- W3Fe4NiO16 (C2, monoclinic): ML-HSE06 predicted band gap 2.98 eV
- film of Be(0001) on TaN(001) (rock salt type): ML-r2SCAN+rVV10 (remark: this method failed a lab check) work of separation 2.63 J/m²
- ZnTa2O6 (Pbca, orthorhombic), (010) facet: ML-r2SCAN+U+rVV10 ionization energy 7.76 eV
- AlSb/Zn0.4375Cd0.0625Mg0.5Se interface on InP(001): ML-HSE06 + spin-orbit coupling (remark: this method failed a lab check) hole barrier from the first layer into the second 1.88 eV